Machine-learning estimates:

According to ML-r2SCAN+rVV10, TiN(001) on KCl(001) (rock salt structure) (remark: this method failed a lab check) has an ideal work of separation of 0.30 J m⁻². According to ML-r2SCAN+rVV10, Al3Sc(111) on HfSi2(101) (C49 structure) (remark: this method failed a lab check) has an ideal work of separation of 2.35 J m⁻².